Values estimated by a neural network for known or invented materials (not first-principles results).

| formula | functional | remark | separation work [J m⁻²] |
|---|---|---|---|
| R-3m MoB2(10-11)/P21/c Pt5Se4(001) interface | ML-r²SCAN+rVV10 | this method failed a lab check | 2.22 |
| I4/mmm NbPd3(112)/Pmmn Cu3Al(001) interface | ML-r²SCAN+rVV10 | this method failed a lab check | 3.65 |